Q: What does ML-r²SCAN give for tetragonal CoNb4Ta3 [No. 123]?
A: The absorption cross section per unit volume of a small sphere in water from 400 to 700 nm is 14.0 μm²/μm³.

Task: estimate the ML-r²SCAN result for monoclinic AgCa2Ga2 [No. 12].
Answer: reflectivity at 450 nm 53.2 %

Task: estimate the ML-r²SCAN result for Bi(HCO2)3 [R3m].
Answer: longitudinal speed of sound 4.21 km s⁻¹

Q: What does ML-HSE give for KHgP3O9 [P212121]?
A: The RI is 1.589.

Task: estimate the ML-r²SCAN result for monoclinic AuBa2PPd6 [No. 12].
Answer: absorption cross section per unit volume of a small sphere in water from 400 to 700 nm 17.6 μm²/μm³

Q: What does ML-r2SCAN+U give for monoclinic GeNiO5Tl2 [No. 11]?
A: The largest spin magnetic moment in an atom-centered sphere is 1.74 μB.

Task: estimate the ML-r2SCAN+U result for V3Mo(SbO4)6 [P1].
Answer: splitting between the top valence band and the next same-spin band 0.212 eV

Q: What does ML-PBEsol+U give for Ca2TaReO6 [P21/c]?
A: The maximum polar LO phonon wavenumber is 755 cm-1.